Estimates, from a fitted model

Columns: ML-estimated elastic constant C12 [GPa]; ML-estimated Debye temperature θ_D [K]; ML-estimated bulk modulus B [GPa]
Zr0.99Nb0.01C0.94 = 99 708 222
NdTaCl8 = 12.3 171 18.1
Mo0.8V0.2 intermetallic = 154 445 243
Ca3Al3N5 = 84 644 126
Si0.8Pd0.2 = 82 463 133
V5.63Co7.37 intermetallic = 161 424 203
calcium terbium iodide (Ca0.96Tb0.04I2.013) = 9.2 141 14.8
hexagonal Re0.07Rh0.93 intermetallic (P6_3/mmc, No. 194) = 177 455 272
vanadium sulfide (V3S2) = 83 484 141
cesium europium iodide (CsEuI3) = 7.6 110 14.0
ruthenium silicide (RuSi2) = 116 600 199
tetragonal iridium tin oxide (Ir0.41Sn0.59O2) (P4_2/mnm, No. 136) = 202 477 225
Br3 Ca3 P1 = 12.1 280 34.4
cadmium iridium chloride (CdIrCl6) = 9.1 160 16.8
K1 Li1 O4 Se1 = 22.8 312 28.0
Sc3Sn intermetallic = 47.1 312 67
cubic titanium boride (TiB12) (Fm-3m, No. 225) = 127 1078 230
scandium germanide (ScGe3) = 52 370 87
silver gallium aluminum sulfide (AgGa0.96Al0.04S2) = 57 255 66
LaNi intermetallic = 45.9 170 53
In4 O17 Ru2 Sc2 Sr4 = 100 433 150
iron nickel oxide (FeNiO2) = 119 481 162
Mg0.96Cr0.04H2O2 = 43.1 581 40.9
lead magnesium niobium oxide (PbMg0.1Nb0.9O3) = 72 317 96
Gd3Ir2 intermetallic = 66 181 89
hexagonal rubidium telluride (Rb3Te) (P6_3/mmc, No. 194) = 5.9 101 8.3
Mg0.99Mn0.01O2H2 = 42.6 576 40.8
Ca3Bi3ClO7 = 28.2 249 45.6
SrH2O2 = 29.1 337 31.8
Rh0.6Ir0.4 = 209 460 302
Ba1 C1 S3 = 18.1 206 26.2
rubidium barium fluoride (RbBaF3) = 22.0 245 38.0